Estimates, from a fitted model

For each compound: ML-estimated a lattice parameter [Å]; ML-estimated formation enthalpy [eV per atom]; ML-estimated thermal conductivity [W/(cm K)]
Pr0.21Zr0.79GaPd2 (space group #225): 7.42, -0.79, 0.074
SbRh2Ni (space group #139): 4.019, -0.35, 0.36
Al2HoSi2 (space group #164): 4.167, -0.45, 0.39
Ag9Au3V8O29 (space group P-3c1): 8.06, -1.44, 0.010
Fe4TaGd (space group #194): 5.858, -0.15, 0.11
HoAsS4 (space group I41/acd): 9.24, -1.01, 0.021
Ta0.42Zr0.58C (space group #225): 4.156, -0.98, 0.33
GeP3Te2 (space group #213): 7.25, -0.08, 0.024
Cs3Sb2Br4.6I4.4 (space group #164): 7.68, -1.14, 0.0028
Fe4AlSb (space group #191): 4.898, -0.10, 0.09
Re0.37Ru0.63 (space group #194): 2.935, -0.10, 0.56
Eu2LiCCl3N2 (space group #227): 8.27, -1.75, 0.022
RuSc7Y3 (space group #194): 8.19, -0.19, 0.020
Cu0.9CrMn0.1Te2 (space group I-42d): 6.39, -0.30, 0.018
In3Sc2Al3O12 (space group Ia-3d): 8.97, -2.97, 0.057
Pr0.9Eu0.1Ge2Au2 (space group I4/mmm): 4.400, -0.57, 0.17
Pd12Tm2P7 (space group #174): 9.79, -0.78, 0.069
Pr3Sb5Pd (space group #193): 7.08, -1.07, 0.072
In2CoSe4 (space group #82): 5.929, -0.56, 0.021
Na4TiMo4O16 (space group I41/a): 9.75, -2.24, 0.017
Ti0.8Zr0.8Hf0.4CrN0.05C0.95 (space group P63/mmc): 4.105, -0.56, 0.09
Er3.31RhMg1.69 (space group #216): 14.00, -0.42, 0.029
Ca0.9Mg0.1O (space group #186): 5.049, -3.27, 0.075
Rb2ZnCuC6N6 (space group Fm-3m): 10.98, -0.07, 0.015
ErSi2Ag2 (space group #139): 4.112, -0.39, 0.39
Cs2SnCl4 (space group P4/mmm): 5.392, -1.79, 0.0057
CaTa4Sb11Gd (space group #204): 9.07, -0.45, 0.031
Ta2GdCsO7 (space group #123): 4.381, -3.17, 0.015
Pt2ZrAlSb2 (space group #122): 6.70, -0.94, 0.035
MnSbAg (space group #120): 6.110, -0.07, 0.016
SiCd6O8 (space group #186): 8.09, -1.68, 0.033
AgBa2SO6 (space group #87): 6.093, -2.16, 0.022